Machine-learning estimates for known or invented materials (not first-principles results)

formula, space group, case, method, remark, result
Nb3Rh4Zn, "Pmma, no. 51", -, ML-r²SCAN, -, predicted band-gap energy 0.00 eV
Cd0.5Mg0.5S0.625Se0.375/InAlAs (In content 50%) heterojunction grown on InP(001), -, -, ML-HSE06 + SOC, this method failed a lab check, hole barrier from the first layer into the second layer -1.35 eV
Pt4InSi, P4/mmm, -, ML-r²SCAN, -, unscreened plasma frequency 6.69 eV
Cu(100)/single-layer GaS junction, -, -, ML-r2SCAN+rVV10, -, unrelaxed work of separation W_sep 0.71 J m-2
AlGaP (Al content 31.25%)/InGaP (In content 31.25%) heterojunction grown on Ge(110), -, -, ML-HSE06 + SOC, this method failed a lab check, electron barrier from the first layer into the second layer 0.10 eV
amorphous Nb2O5-Bi2O3 (molar ratio 94:6), -, -, ML-r2SCAN+rVV10, a learned potential made the glass, mass density 4.36 g/cm3
Na3Li3Ca4NpPaO12, "P1, no. 1", -, ML-HSE06, -, predicted band-gap energy 3.24 eV
Mg(TiO)2(PO4)2, "P21/c, no. 14", -, ML-r2SCAN+U, -, modulus of rigidity 66 GPa
GeBr2F2, "C2/c, no. 15", -, ML-r2SCAN+rVV10, -, ΔHf -1.60 eV/atom
AlN, P63mc, Si on Al's site, ML-HSE06, further charges may be stable, transition level ε(+/0) measured from the VBM 5.41 eV
AgZrS2, P63/mmc, -, ML-HSE06, -, predicted band-gap energy 0.00 eV
Ca2Pd, Pnma, -, ML-r²SCAN, -, ΔHf -0.51 eV/atom